Machine-learning estimates, not calculations

Q: What does ML-HSE06 give for a complex of the H interstitial and the Cu interstitial in monoclinic hafnium oxide?
A: The binding energy Eb for Cuᵢ (q = +1) + Hᵢ (q = +1) → (Cuᵢ–Hᵢ) (q = +2) (> 0 is attractive) is 0.02 eV.

Task: estimate the estimated HSE06 result for a complex of the O interstitial and substitutional F on the As site in zinc blende boron arsenide.
Answer: binding energy Eb for F_As (q = -1) + Oᵢ (q = 0) → (F_As–Oᵢ) (q = -1) (> 0 is attractive) 1.51 eV

Task: estimate the estimated HSE06 result for Ge on C's site next to P on C's site in 4H-SiC (P63mc).
Answer: binding energy Eb for Ge_C (q = 0) + P_C (q = +1) → (Ge_C–P_C) (q = +1) (> 0 is attractive) -0.13 eV

Q: What does ML-estimated HSE06 give for a complex of the Mn interstitial and substitutional Li on the Al site in wurtzite aluminum nitride (P6₃mc, No. 186) (remark: shallow levels aren't counted)?
A: The (+1/0) level relative to the valence band maximum is 1.64 eV.

Q: What does ML-estimated HSE06 give for a complex of an O antisite on the N site and substitutional B on the Si site in sinoite (disilicon dinitride oxide)?
A: The binding energy Eb for B_Si (q = -1) + O_N (q = -1) → (B_Si–O_N) (q = -2) (> 0 is attractive) is -0.53 eV.

Q: What does surrogate HSE06 give for Sn on Si's site next to Zr on Si's site in beta-Si3N4 (P63/m) (remark: shallow levels aren't counted)?
A: The (+1/0) level's depth below the conduction band minimum is 5.78 eV.

Q: What does estimated HSE06 give for a complex of the F interstitial and substitutional Sb on the Al site in alpha-alumina (R3̄c, No. 167)?
A: The binding energy Eb for Sb_Al (q = -2) + Fᵢ (q = -1) → (Sb_Al–Fᵢ) (q = -3) (> 0 is attractive) is -0.22 eV.

Q: What does ML-HSE06 give for a complex of the O interstitial and Li at a substitutional site in c-silicon?
A: The binding energy Eb for p-type limit, EF = Ev (> 0 is attractive) is 1.54 eV.

Q: What does surrogate HSE06 give for a complex of the Na interstitial and substitutional F on the O site in quartz (silica) (P3₂21, No. 154) (remark: shallow levels aren't counted)?
A: The (0/−2) level relative to the valence band maximum is 7.59 eV.

Q: What does surrogate HSE06 give for W on Y's site next to a vacancy of Y in cubic Y2O3 (Ia-3)?
A: The binding energy Eb for EF = Ev + Eg/2 (> 0 is attractive) is 2.51 eV.

Task: estimate the surrogate HSE06 result for a complex of substitutional Fe on the Zr site and substitutional Ba on the Zr site in baddeleyite (zirconia) (remark: shallow levels aren't counted).
Answer: (0/−1) level relative to the valence band maximum 1.23 eV

Q: What does ML-HSE06 give for a complex of the O vacancy and substitutional Lu on the Be site in bromellite (beryllium oxide) (remark: shallow levels aren't counted)?
A: The (+3/+2) level relative to the valence band maximum is 2.88 eV.